Machine-learning estimates, not calculations

Calculations on the Nb$_2$Se (001) [C2/m]/Ta$_3$Al$_2$C (100) [P4$_1$32] interface with ML-estimated r2SCAN+rVV10 yield a work of separation of 2.32 J/m². With ML-estimated r2SCAN+rVV10, we obtain for the LaN (100) [Fm-3m]/Sr$_3$Ti$_2$O$_7$ (001) [I4/mmm] interface a work of separation of 1.82 J/m². Calculations on the IrO$_2$ (110) [P4$_2$/mnm]/TmTl (111) [Pm-3m] interface with ML-estimated r2SCAN+rVV10 yield a work of separation of 4.23 J/m². Calculations on Fd-3m YPt2(110) on I4/mmm Y2BiO2(101) with ML-estimated r2SCAN+rVV10 yield a work of separation of 1.86 J/m². Calculations on Fm-3m Ir(110) on Pm-3m MgPd(111) with ML-estimated r2SCAN+rVV10 yield a work of separation of 4.2 J/m². Calculations on Rh (001) bonded to PdSi (111) with ML-estimated r2SCAN+rVV10 (remark: this method has passed no lab check, and failed one on pairs that react) yield a work of separation of 4.41 J/m². Calculations on Y (0001) bonded to brookite-structured TiO$_2$ (001) with ML-estimated r2SCAN+rVV10 (remark: this method failed a lab check: a work of adhesion's change between two substrates) yield a work of separation of 2.81 J/m². Calculations on Sn(100) on MgB2(10−11) (aluminium diboride structure) with ML-estimated r2SCAN+rVV10 (remark: this method has passed no lab check, and failed one on pairs that react) yield a work of separation of 1.59 J/m². Calculations on the NiSb$_2$ (101) [Pnnm]/InBr (010) [Cmcm] interface with ML-estimated r2SCAN+rVV10 (remark: this method failed a lab check: work of separation) yield a work of separation of 0.5 J/m². With ML-estimated r2SCAN+rVV10, we obtain for the HoHg (111) [Pm-3m]/GaSb (100) [F-43m] interface (remark: this method failed a lab check: work of separation) a work of separation of 2.39 J/m². Calculations on Fm-3m ThN(100) on Cmcm HfSi2(010) with ML-estimated r2SCAN+rVV10 yield a work of separation of 3.92 J/m². Calculations on the Ru (10-10) [P6$_3$/mmc]/Y$_2$C$_3$ (100) [I-43d] interface with ML-estimated r2SCAN+rVV10 yield a work of separation of 3.24 J/m². Calculations on Cu (001) bonded to Nb$_2$O$_5$ (110) with ML-estimated r2SCAN+rVV10 (remark: this method failed a lab check: a work of adhesion's change between two substrates) yield a work of separation of 1.1 J/m². Calculations on the MgCu$_2$ (111) [Fd-3m]/CoPt (001) [P4/mmm] interface with ML-estimated r2SCAN+rVV10 yield a work of separation of 3.53 J/m². With ML-estimated r2SCAN+rVV10, we obtain for the YB$_{12}$ (111) [Fm-3m]/Zn (0001) [P6$_3$/mmc] interface a work of separation of 2.51 J/m². With ML-estimated r2SCAN+rVV10, we obtain for the ThN (100) [Fm-3m]/LiCl (100) [Fm-3m] interface (remark: this method failed a lab check: work of separation) a work of separation of 1.09 J/m². Calculations on Zr (0001) bonded to Li$_2$SiO$_3$ (100) with ML-estimated r2SCAN+rVV10 (remark: this method failed a lab check: a work of adhesion's change between two substrates) yield a work of separation of 1.05 J/m². With ML-estimated r2SCAN+rVV10, we obtain for Immm Li2PdO2(001) on Cc Cu2GeS3(010) a work of separation of 0.63 J/m². With ML-estimated r2SCAN+rVV10, we obtain for I4/mmm In(110) on Pm-3m SrMnO3(100) (remark: this method failed a lab check: work of separation) a work of separation of 1.73 J/m². With ML-estimated r2SCAN+rVV10, we obtain for the Al$_5$C$_3$N (0001) [P6$_3$/mmc]/KMgF$_3$ (100) [Pm-3m] interface a work of separation of 0.73 J/m². With ML-estimated r2SCAN+rVV10, we obtain for the ThGe (100) [Fm-3m]/SnO (001) [P4/nmm] interface (remark: this method failed a lab check: work of separation) a work of separation of 0.67 J/m². Calculations on TiN (001) bonded to MgTiO$_3$ (0001) with ML-estimated r2SCAN+rVV10 (remark: this method failed a lab check: a work of adhesion's change between two substrates) yield a work of separation of 0.93 J/m². Calculations on Au (111) bonded to corundum-structured Ga$_2$O$_3$ (0001) with ML-estimated r2SCAN+rVV10 (remark: this method failed a lab check: a work of adhesion's change between two substrates) yield a work of separation of 0.84 J/m². Calculations on the NaScO$_2$ (10-14) [R-3m]/BaGeF$_6$ (10-10) [R-3m] interface with ML-estimated r2SCAN+rVV10 yield a work of separation of 0.38 J/m².